{"compound": "AlS4YZn", "space_group": "I-4", "method": "ML-r2SCAN+rVV10 and r2SCAN", "absolute hydrostatic piezoelectric constant d_h [pC/N]": 0.13}
{"compound": "MnRh3Zr2", "space_group": "P-3m1", "method": "ML-DFT (r2SCAN)", "maximum plasma frequency [eV]": 3.54}
{"compound": "Ce2Ho2Mg3Al3", "space_group": "P-1", "method": "ML-DFT (r2SCAN)", "cell volume per atom [Å³ per atom]": 25.0}
{"compound": "amorphous Co6Fe3Hf", "method": "ML-DFT (r2SCAN)", "remark": "a learned potential made the glass", "⟨CN⟩": 12.7}